Estimates, from a fitted model

# ML-estimated band-gap energy [eV]; ML-estimated shear modulus [GPa]; ML-estimated θ_D [kelvins]; ML-estimated point of fusion [K]; ML-estimated modulus of elasticity [GPa]
CeOGaSe2: 1.4 27.6 240 1475 73
BaTeSeS: 1.5 19.0 195 1031 47
RuSi0.56Ge0.44 (P2_13, #198): 0.21 91 439 1889 250
La3GaCuTe0.35Se6.65: 1.8 26.8 230 1463 70
CdSn0.9Ge0.1P2 (I-42d): 1.2 31.2 291 1050 80
Nb3TeNO9: 2.9 42.5 367 1291 110
ZrSiS4: 2.8 24.5 319 1476 62
CaIr2O4: 1.6 72 367 1891 180
Ge0.5CuInCd1.5Se4: 1.3 18.8 207 1141 50
Al0.03In0.97P: 1.4 33.8 305 1266 90
BaGa2SiSe6: 2.8 20.0 220 1228 53
K14Ge5Te12Se5: 1.6 7.9 154 903 20
AgLaSiTe4: 1.3 15.6 166 1152 40
Rb6HfMo3Se2Cl30: 2.1 5.7 149 530 15
Sr2As2S3O2: 2.7 20.3 253 1047 51
SnCo2O5: 1.7 76 488 1790 200